Machine-learning estimates, not calculations

ML-HSE06 gives the (N_i–N_i) defect complex in baddeleyite-type hafnium oxide (remark: shallow levels aren't counted) a transition level (−2/−4) below Ec of 1.59 eV.
ML-estimated HSE06 predicts that the (Ca_Ga–Na_i) defect complex in beta-gallium oxide (remark: shallow levels aren't counted) has a donor level (+1/0) below Ec of 3.68 eV.